Within ML-r2SCAN, tetragonal Mn2Ni8P3Ba2Si in P4mm is found to have a density of states at the Fermi level of 0.50 per eV per atom.
Within ML-r²SCAN+rVV10 with HSE06 band edges, Fdd2 PdF4(110) on I-42d CuGaSe2(101) is found to have an Ec(PdF4) - Ec(CuGaSe2) of 0.0 eV.
Mo7OsS16 in Amm2 was studied in ML-r²SCAN+rVV10, where its crystal density equals 5.2 g/cm³.
Within ML-r²SCAN+U, monoclinic Bi(SeS3)2 in P2_1/c is found to have a longitudinal speed of sound of 2.7 km s⁻¹.
orthorhombic NbCrSi3 in Cmcm was studied in ML-r2SCAN, where its C33 equals 385 GPa.
orthorhombic BaPdO3 in Cmcm was studied in ML-r2SCAN, where its estimated change in band gap per unit volumetric strain equals -0.1 eV.
Within ML-r2SCAN, Mg5Cu5Ru2 in C2/m is found to have a reflectance at 633 nm of 62 %.
Within ML-r2SCAN, hexagonal Y3RhNi2Pt3 in P-62m is found to have a longitudinal speed of sound of 4.3 km s⁻¹.